| Crystal | Space group | Case | Theory | Remark | Result |
|---|---|---|---|---|---|
| gadolinium oxynitrate (GdO(NO3)) | Aem2 | - | ML-r²SCAN+U | - | electronic part of the relative permittivity (εel) 3.1 |
| amorphous Si58Mg42 oxide | - | - | an ML model of a learned potential | - | density 2.5 g/cm^3 |
| orthorhombic copper germanium telluride (010) on top of β-TeO3(01-12) | - | - | ML-r²SCAN+rVV10 with HSE06 band edges | this method failed a lab check | n-type barrier height 0.1 eV |
| Cs2AuBi | Cmcm | neutral Bi vacancy, Bi-rich | ML-r2SCAN | - | E_f 2.4 eV |
| layered perovskite Na2La2Ti3O10 | - | - | ML-r2SCAN | without LO-TO splitting | highest Γ-point phonon frequency 874 cm⁻¹ |
| amorphous Si82B9P9 oxide | - | - | ML-r2SCAN | a learned potential made the glass | static dielectric constant ε0 3.8 |
| HgMnTe2 | P-4m2 | at 300 K | ML-r²SCAN+rVV10 | - | lattice thermal conductivity κ_pure of isotopically pure material 1.0 W/mK |
| Ba2Al6SnTe12 | C2 | - | ML-r²SCAN+rVV10 | - | isotopically pure average lattice thermal conductivity at 300 K (r2SCAN, BTE) 0.5 W/mK |
| Ca2FeMoO6 | P-1 | - | ML-r²SCAN+U and HSE06 | - | εs 29 |
| HgPtF6 | R-3 | neutral mercury vacancy, Hg-rich | ML-r2SCAN | - | E_f 4.6 eV |
| Rb2Cd2Po2S | C2/m | - | ML-r2SCAN | without LO-TO splitting | highest Γ-point phonon frequency 312 cm⁻¹ |
| Fm-3m BaO(100) on Pm-3m TbMg(110) | - | - | ML-r²SCAN+rVV10 | this method failed a lab check | work per unit area to separate the interface into two free surfaces 1.2 J/m² |